Estimates for ideal, clean interfaces

Within ML-predicted r²SCAN+rVV10, Pm-3m ScPd3(110) on Fm-3m NbC(100) is found to have a work of interfacial separation of 2.5 J m-2.
NaLuS₂(10-14) with an Ag₂BaGeS₄(110) overlayer was studied in ML-predicted r²SCAN+rVV10, where its work of interfacial separation equals 0.6 J m-2.
PtCoO₂(0001) with a TaN(10-10) [P-6m2] overlayer was studied in ML-predicted r²SCAN+rVV10, where its work of interfacial separation equals 4.1 J m-2.
NdZn(110) with a LaGa₂(0001) overlayer was studied in ML-predicted r²SCAN+rVV10, where its work of interfacial separation equals 2.3 J m-2.
Within ML-predicted r²SCAN+rVV10, GaP(100) with a KMgH₃(100) overlayer is found to have a work of interfacial separation of 1 J m-2.
BaSnO₃(100) with a LaCu₂(10-11) overlayer was studied in ML-predicted r²SCAN+rVV10 (remark: this method failed a lab check: work of separation), where its work of interfacial separation equals 2.9 J m-2.
Fm-3m Al(110) on Pnnm InS(100) was studied in ML-predicted r²SCAN+rVV10 (remark: this method failed a lab check: work of separation), where its work of interfacial separation equals 0.9 J m-2.
Within ML-predicted r²SCAN+rVV10, Ti₂C(100) with a LuMg(100) overlayer is found to have a work of interfacial separation of 2.3 J m-2.
c-BN(110) with a fcc Co(100) overlayer was studied in ML-predicted r²SCAN+rVV10 (remark: this method failed a lab check: work of separation), where its work of interfacial separation equals 2.6 J m-2.
KYS₂(0001) with a ThSe(100) overlayer was studied in ML-predicted r²SCAN+rVV10 (remark: this method failed a lab check: work of separation), where its work of interfacial separation equals 0.2 J m-2.
Within ML-predicted r²SCAN+rVV10, SrPd₅(10-10) with a TmTl(111) overlayer is found to have a work of interfacial separation of 3.7 J m-2.
Ba₂Nb₅O₉(001) with a MnGa(001) overlayer was studied in ML-predicted r²SCAN+rVV10, where its work of interfacial separation equals 1.8 J m-2.
CdZnTe₂(100) [zincblende (110)] with a NbSe₂(0001) overlayer was studied in ML-predicted r²SCAN+rVV10 (remark: this method failed a lab check: work of separation), where its work of interfacial separation equals 0.3 J m-2.
Cmcm ScGe2(010) on Im-3m Cs(100) was studied in ML-predicted r²SCAN+rVV10, where its work of interfacial separation equals 1.1 J m-2.
Fm-3m Ir(111) on Pnma IrSi(101) was studied in ML-predicted r²SCAN+rVV10, where its work of interfacial separation equals 4.6 J m-2.
Within ML-predicted r²SCAN+rVV10, Re(10-11) with a RuAl(110) overlayer is found to have a work of interfacial separation of 5.2 J m-2.
Pm-3m LaPb3(100) on F-43m ErAuSn(110) was studied in ML-predicted r²SCAN+rVV10 (remark: this method failed a lab check: work of separation), where its work of interfacial separation equals 1.7 J m-2.
ZrTe(10-11) with a Cr₃Si(110) overlayer was studied in ML-predicted r²SCAN+rVV10, where its work of interfacial separation equals 3.5 J m-2.
K(110) on a Ta-ended Ta₂N(0001) (ε-Fe2N type) substrate was studied in ML-predicted r²SCAN+rVV10 (remark: this method has passed no lab check, and failed one on pairs that react), where its work of separation (WoS) equals 1.2 J m-2.
Within ML-predicted r²SCAN+rVV10, ZnTe(100) with a CoPt(001) overlayer (remark: this method failed a lab check: work of separation) is found to have a work of interfacial separation of 2.1 J m-2.
Within ML-predicted r²SCAN+rVV10, AlTi₄N₃(0001) with a NbP(001) overlayer is found to have a work of interfacial separation of 4.6 J m-2.
Fm-3m InTe(100) on P4/nmm PaAs2(001) was studied in ML-predicted r²SCAN+rVV10, where its work of interfacial separation equals 0.7 J m-2.
F-43m AlSb(111)A on F-43m BN(111)B was studied in ML-predicted r²SCAN+rVV10, where its work of interfacial separation equals 1.7 J m-2.
Within ML-predicted r²SCAN+rVV10, Mo(110) with a Ti₅Si₃(10-10) overlayer is found to have a work of interfacial separation of 4.8 J m-2.